Neural-network predictions for possibly hypothetical materials

We ran ML-HSE06 on tetragonal Al4GeTe4 in I-4 and found that its electronic contribution to the polarizability is 46.5 Å³ per formula unit.

When orthorhombic barium lanthanum indium selenide (Ba2LaInSe5) in Cmc21 is calculated with ML-HSE06, the electronic contribution to the polarizability is 41.2 Å³ per formula unit.

We ran ML-HSE06 on triclinic C10H24ZnCl2N4S2 in P-1 and found that its electronic contribution to the polarizability is 37.1 Å³ per formula unit.

When monoclinic Sn2Zn3Mg2La4SeO18 in P21/c is calculated with ML-r²SCAN, the electronic contribution to the polarizability is 41.4 Å³ per formula unit.

When orthorhombic strontium aluminum vanadium oxide (SrAl2V2O9) in Aea2 is calculated with ML-HSE06, the electronic contribution to the polarizability is 18.6 Å³ per formula unit.

We ran ML-r²SCAN+U and HSE06 on SeTiO4 in P21/c and found that its electronic contribution to the polarizability is 9.6 Å³ per formula unit.

When orthorhombic lithium zirconium cadmium oxide (Li10Zr2CdO10) in Imm2 is calculated with ML-HSE06, the electronic contribution to the polarizability is 24.1 Å³ per formula unit.

When orthorhombic strontium lanthanum zirconium fluoride (Sr6LaZr2F23) in Cmcm is calculated with ML-HSE06, the electronic contribution to the polarizability is 30.2 Å³ per formula unit.